Rough figures, taken from calculations and perturbed at random

At the approximate HSE06 level, the C_Al-N_O complex in sapphire (Al2O3) (remark: C_Al–N_O(-6) can rearrange into a lower defect; C_Al–N_O(-6) has rearranged away from the named sites; some electrons of C_Al–N_O(-6) may be the host's own; C_Al–N_O(-6) may not be converged; the host may rearrange around C_Al–N_O(-6); the host may rearrange around C_Al(-3)) shows a binding energy for C_Al(-3) + N_O(-1) + 2 e⁻ → C_Al–N_O(-6) of 0.1 eV. At the approximate HSE06 level, the Ga_Hf-La_Hf complex in Hf0.5Zr0.5O2 in hafnia's polar orthorhombic form, with Hf and Zr in alternate (001) planes (remark: the host may rearrange around Ga_Hf–La_Hf(0)) shows a neutral binding energy of 1.89 eV. According to approximate HSE06, the Ti-on-Si substitution paired with an extra N atom between lattice sites at nearest-neighbour distance in 4H-SiC (P63mc) (remark: Ti_Si–N_i can rearrange into a lower defect; N_i can rearrange into a lower defect) has an energy released by the reaction Ti_Si(0) + N_i(-1) → Ti_Si–N_i(-1) of 1.99 eV. According to approximate HSE06, F in place of one O atom next to a vacancy on the O site in tetragonal GeO2 has an energy of the +1/0 transition above the valence band top of 3.28 eV. According to approximate HSE06, the nearest-neighbour pair of H at an interstitial site and Ca on the Zr sublattice in monoclinic ZrO2 has a binding energy of the pair in charge state -1 of 0.33 eV. At the approximate HSE06 level, Hf interstitial with charge +4 in Y3Al5O12 (garnet) (remark: r2SCAN's barrier changed by -0.31 eV from the smaller supercell to the larger, so it may not be converged in the cell's size; In r2SCAN a form with the displaced host atom further from the guest, or the host further rearranged, lies up to 0.2 eV below the lowest compact form) shows a hopping barrier for long-range diffusion (in all three dimensions) of 1.9 eV. At the approximate HSE06 level, Mg on interstitial sites with charge +2 in BN (hexagonal) shows an activation energy for migration (within the (0 0 1) plane) of 0.92 eV. At the approximate HSE06 level, the 1NN complex of Cd substituting for Ga with the Ca_Ga substitutional defect in wurtzite GaN shows a position of the +1/0 level above the VBM of -0.13 eV.